Surrogate-model predictions

[ML-estimated r²SCAN+rVV10] Pnma Ni3B(001)/Pbcn V2C(010): separation work = 5.66 J m⁻²
[ML-estimated r²SCAN+rVV10] Ca(111) on NbO(110) (niobium monoxide structure) (remark: this method has passed no lab check, and failed one on pairs that react): ideal work of separation (W_sep) = 2.38 J m⁻²
[ML-estimated r²SCAN+rVV10] I41/amd Mo2N(001)/P6/mmm BaAg5(10-10): separation work = 1.91 J m⁻²
[ML-estimated r²SCAN+rVV10] Pnma TiB(001)/P-4m2 InGaAs2(100) [zincblende (110)] (remark: this method failed a lab check: work of separation): separation work = 2.3 J m⁻²
[ML-estimated r²SCAN+rVV10] Pm-3n V3Sb(111)/P21/m Pt6Si5(001): separation work = 4.22 J m⁻²
[ML-estimated r²SCAN+rVV10] Fm-3m Pb(111)/F-43m InAs(100) (remark: this method failed a lab check: work of separation): separation work = 0.78 J m⁻²
[ML-estimated r²SCAN+rVV10] Cu(111)/VB(111) (CrB structure) interface (remark: this method has passed no lab check, and failed one on pairs that react): ideal work of separation (W_sep) = 3.66 J m⁻²
[ML-estimated r²SCAN+rVV10] C2/c Cu6Sn5(001)/Pm-3m TbZn(100): separation work = 2.76 J m⁻²
[ML-estimated r²SCAN+rVV10] Pnma CaSnO3(001)/P4mm PbTiO3(100): separation work = 1.91 J m⁻²
[ML-estimated r²SCAN+rVV10] P4/mcc NbTe4(100)/I4/m Ti5Se4(100): separation work = 0.64 J m⁻²
[ML-estimated r²SCAN+rVV10] Fm-3m Pt(111) on P63mc CdBr2(0001) [4H polytype] (remark: this method failed a lab check: work of separation): separation work = 0.46 J m⁻²
[ML-estimated r²SCAN+rVV10] P-3m1 Sb2Te(0001)/I-4 Ni3P(101): separation work = 1.43 J m⁻²
[ML-estimated r²SCAN+rVV10] P4/nmm TaMoN(001)/Pm-3m HfIr3(111): separation work = 2.87 J m⁻²
[ML-estimated r²SCAN+rVV10] P63/mmc LiNbO2(0001) on P63/m Si3N4(10-10): separation work = 2.1 J m⁻²
[ML-estimated r²SCAN+rVV10] Pt(111)/ZrN(001) (rock salt structure) interface (remark: this method has passed no lab check, and failed one on pairs that react): ideal work of separation (W_sep) = 4.01 J m⁻²
[ML-estimated r²SCAN+rVV10] Cmcm BaPd(010)/F-43m CdSe(110) (remark: this method failed a lab check: work of separation): separation work = 0.92 J m⁻²
[ML-estimated r²SCAN+rVV10] Na(110)/B-terminated Mo2B(001) (CuAl2 structure) interface (remark: this method has passed no lab check, and failed one on pairs that react): ideal work of separation (W_sep) = 1.63 J m⁻²
[ML-estimated r²SCAN+rVV10] Ga(010)/Al-terminated Ti2AlN(0001) (211 MAX structure) interface (remark: this method has passed no lab check, and failed one on pairs that react): ideal work of separation (W_sep) = 1.96 J m⁻²
[ML-estimated r²SCAN+rVV10] I4/mmm Pt2Si(100)/Fm-3m Cu(100): separation work = 3.1 J m⁻²
[ML-estimated r²SCAN+rVV10] La(111)/HfGeO4(112) (scheelite structure) interface (remark: this method failed a lab check: a work of adhesion's change between two substrates): ideal work of separation (W_sep) = 2.84 J m⁻²
[ML-estimated r²SCAN+rVV10] Pd(111) on V-ended SrVO3(001) (cubic perovskite structure) (remark: this method has passed no lab check, and failed one on pairs that react): ideal work of separation (W_sep) = 1.57 J m⁻²
[ML-estimated r²SCAN+rVV10] P63/mmc Mg(10-11)/C2/c LiTa3O8(110) (remark: this method failed a lab check: work of separation): separation work = 0.88 J m⁻²
[ML-estimated r²SCAN+rVV10] Li(110)/AlPO4(10−12) (berlinite structure) interface (remark: this method failed a lab check: a work of adhesion's change between two substrates): ideal work of separation (W_sep) = 1.78 J m⁻²
[ML-estimated r²SCAN+rVV10] P-6m2 TaN(11-20) on C2/m NbAs2(10-1): separation work = 2.14 J m⁻²
[ML-estimated r²SCAN+rVV10] P63/mmc RhTe(10-10)/I4/mcm Nb5Si3(110): separation work = 2.75 J m⁻²
[ML-estimated r²SCAN+rVV10] Pm-3m Pd3Sn(100)/I41/a SrMoO4(001) (remark: this method failed a lab check: work of separation): separation work = 0.87 J m⁻²
[ML-estimated r²SCAN+rVV10] Cmcm ZrGe2(010) on I41/amd YSi2(101): separation work = 2.37 J m⁻²
[ML-estimated r²SCAN+rVV10] P63/m Ti3Se4(10-10)/Pnma TiSi(110): separation work = 1.71 J m⁻²
[ML-estimated r²SCAN+rVV10] P21/m Ir4Si5(100)/P-62m Pd2Si(10-10): separation work = 3.46 J m⁻²
[ML-estimated r²SCAN+rVV10] Fm-3m YB12(110) on P6422 TaSi2(10-10): separation work = 3.58 J m⁻²
[ML-estimated r²SCAN+rVV10] P6/mmm MgB2(10-11)/I4/mmm WSi2(101): separation work = 3.97 J m⁻²
[ML-estimated r²SCAN+rVV10] Cmcm TaB(111)/Pm-3m HoRh(110): separation work = 3.59 J m⁻²